compound	space group	method	electronic permittivity
Ra2MgFe2O6	P-1	ML-r2SCAN+U and HSE06	3.9
GaIrSe3	Pnma	ML-HSE	8